These calculated values have been blurred a little, so none is exact.

The approximate DFT (r2SCAN) prediction for the diffusion activation energy Q of diffusion of molybdenum-site manganese via molybdenum vacancies in bcc Mo (Im-3m, #229) is about 3.96 eV.
Question: For tellurium occupying the germanium site at the interface of GaAs grown on (110)-oriented germanium (1.46×10¹⁴ atoms/cm²), what is the segregation energy from bulk Ge in approximate hybrid DFT (HSE06)? Answer: about -0.34 eV.
In approximate r2SCAN+rVV10 with HSE06 band edges, the ΔE_v (ZnS relative to K2PtS2) associated with F-43m ZnS(110) on Immm K2PtS2(011) is -1.43 eV.
The table lists the approximate r2SCAN+rVV10 with HSE06 band edges ΔE_v (SrMoO4 relative to TcP3) for I41/a SrMoO4(101) on Pnma TcP3(100) as about -1.5 eV.
The ΔE_c (InAs relative to GaSb) for the interface of InAs grown on (001) GaSb, according to approximate DFT (r2SCAN), is -0.74 eV.
Modelling niobium incorporated on the hafnium sublattice neighboring lutetium incorporated on the hafnium sublattice in baddeleyite-type HfO2 with approximate DFT (r2SCAN), one finds that the (−2/−1) CTL above the VBM is about 4.0 eV.
For the ΔE_c (BaBiO3 relative to NiBr2) for rhombohedral NiBr2(0001) covered by monoclinic BaBiO3(20-1), the approximate r2SCAN+rVV10 with HSE06 band edges value is about -0.72 eV.
Property: metastable (+3/+4) CTL above the VBM; system: silicon incorporated on the gallium sublattice neighboring nitrogen incorporated on the oxygen sublattice in monoclinic Ga2O3; approximate DFT (r2SCAN) value: about -0.18 eV.
The approximate DFT (r2SCAN) impurity-vacancy binding energy (positive for attraction) for diffusion of nickel-site palladium via nickel vacancies in fcc Ni (Fm-3m, #225) is about 0.15 eV.
For the impurity-vacancy binding energy (positive for attraction) for Si migration by the vacancy mechanism in Ni (Fm-3m, fcc, on Ni's site, paired with a vacancy of Ni), the approximate DFT (r2SCAN) value is 0.1 eV.
